Calculated results with some random noise added

[approximate HSE06] wurtzite GaN (P63mc), Sc on Ga's site next to interstitial Be: binding energy of the complex (positive if bound) for (Sc_Ga-Beᵢ)[2+] from Sc_Ga[0] + Beᵢ[2+] = 0.68 eV